Surrogate-model predictions

rhombohedral MnTiO$_{3}$(10-14) covered by orthorhombic Ru$_{2}$Si(010) by ML-predicted r2SCAN+rVV10 (remark: this method failed a lab check: work of separation) -> work of separation 1.61 J/m²
orthorhombic Pd$_{3}$B(001) covered by cubic TiIr$_{3}$(100) by ML-predicted r2SCAN+rVV10 -> work of separation 4.24 J/m²
cubic Ca(100) covered by hexagonal NiSb(10-10) by ML-predicted r2SCAN+rVV10 -> work of separation 2.13 J/m²
cubic Li$_{2}$Te(110) covered by cubic CdF$_{2}$(110) by ML-predicted r2SCAN+rVV10 -> work of separation 1.15 J/m²